FeTi$_{15}$O$_{32}$ (P6$_{3}$/mmc); ML-r2SCAN+U and HSE06; static dielectric constant 64.3
CoSrF$_{5}$ (C2/c); ML-r2SCAN+U; predicted band gap 2.59 eV
amorphous Al59Te33Hf8 oxide; ML-r2SCAN+rVV10 (remark: a learned potential made the glass); density 4.76 g/cm³
Ti2ScO5 (Cmcm), neutral O vacancy, O-rich; ML-DFT (r2SCAN); formation energy 6.01 eV
dititanium nitride/3C-SiC(110) metal-semiconductor junction; ML-r2SCAN with HSE06 band edges (remark: this method failed a lab check); electron barrier 0.49 eV
Nb15IrN8 (Cmmm); ML-DFT (PBEsol); formation energy -1.01 eV per atom
amorphous Ti$_{0.8}$B$_{0.2}$O$_{1.9}$/gallium nitride heterojunction; ML-r2SCAN with hybrid band edges (remark: a learned potential made the glass; this method failed a lab check); electron barrier 0.82 eV
ordered Ba$_{0.125}$Sr$_{0.875}$Zr$_{0.25}$Ti$_{0.75}$O$_{3}$(0 0 1) surface (Pnma), from the bulk band edges; ML-hybrid DFT (HSE06); ionization potential 5.71 eV
Sc$_{4}$PtCu (F-43m); ML-DFT (r2SCAN); shear modulus 29.4 GPa
Sn2Ge3Mo2O12 (P21); ML-DFT (r2SCAN); bulk modulus 64 GPa
a-Si$_{0.6}$B$_{0.24}$Al$_{0.16}$O$_{1.8}$; ML-DFT (r2SCAN) (remark: a learned potential made the glass); static dielectric constant 4.04
MgN (P-6m2), migration of the N vacancy, path: the easiest; ML-r2SCAN on a learned potential's paths; migration barrier 1.75 eV
Zr$_{2}$ZnN(0 1 0) surface (Cmcm); ML-RPBE; adsorption energy of CO by RPBE -1.46 eV
Re(0001) on LiGaO2(010) (β-NaFeO2 structure); ML-r2SCAN+rVV10 (remark: this method failed a lab check); work of separation 1.71 J/m²
Pt$_{3}$In/gallium nitride (10-10) metal-semiconductor junction; ML-r2SCAN with HSE06 band edges (remark: this method failed a lab check); electron barrier 1.51 eV
Ca$_{2}$TmNbO$_{6}$ (P2$_{1}$/c); ML-DFT (r2SCAN) (remark: without LO-TO splitting); highest zone-center phonon frequency 785 cm⁻¹
a-SiO$_{2}$/a-HfO$_{2}$ interface with B–Mo oxide interlayer (cation ratio 50:50); ML-DFT (r2SCAN) (remark: a learned potential made the glass; this method failed a lab check; the HfO2 is largely crystalline); threshold shift -0.224 V
MgAg2Ga2 (P4/mbm); ML-DFT (r2SCAN); plasma frequency 6.20 eV
MgNiP$_{2}$S$_{6}$ (P2$_{1}$); ML-r2SCAN+rVV10; bulk modulus 35.5 GPa
CsOs(PO$_{4}$)$_{2}$(01-11) surface (P-3); ML-r2SCAN+rVV10; ionization potential 6.55 eV
SrGe on 3C-SiC(110); ML-DFT (r2SCAN); interface energy 1.99 J/m²
Ag$_{7}$SF$_{3}$ (P-31m); ML-DFT (r2SCAN); bulk modulus 80 GPa
AgCu$_{3}$F$_{9}$ (P2$_{1}$); ML-r2SCAN+U+rVV10; mean electron effective mass 4.6 electron masses
Mg$_{6}$PtAu$_{2}$ (P-43m); ML-DFT (r2SCAN); bulk modulus 73 GPa
ZrTa on top of amorphous silica; ML-DFT (r2SCAN) (remark: a learned potential made the glass); unrelaxed work of separation 2.93 J/m²
In$_{0.0625}$Al$_{0.125}$Ga$_{0.8125}$As/In$_{0.5625}$Al$_{0.4375}$P heterojunction, strained to InP (001); ML-HSE06 + SOC (remark: this method failed a lab check); hole barrier from the first layer into the second 0.62 eV
(111̄)-oriented Br4 Na1 Nd1 surface (P1̄); ML-r2SCAN+rVV10 (remark: 4f levels left out); ionization potential 7.27 eV
Hf$_{5}$Si$_{3}$/silicon(001) metal-semiconductor junction, with segregated Pt; ML-r2SCAN with HSE06 band edges (remark: this method failed a lab check); electron barrier 0.43 eV
amorphous Hf$_{0.8}$Al$_{0.2}$O$_{1.9}$/tungsten disulfide monolayer heterojunction; ML-r2SCAN with hybrid band edges (remark: a learned potential made the glass; this method failed a lab check); electron barrier 1.94 eV
K$_{2}$HfBr$_{4}$Cl$_{2}$ (I4$_{1}$/a); ML-hybrid DFT (HSE06); predicted band gap 4.47 eV
Ti4Hg2Zn3 (I4/mmm), (103) surface; ML-DFT (r2SCAN); adsorption energy of S by r2SCAN -3.27 eV
crystalline Ti$_{3}$Zr on top of amorphous zirconia, with 2 interfacial O atoms per nm²; ML-DFT (r2SCAN) (remark: a learned potential made the glass; this method failed a lab check); effective work function 3.50 eV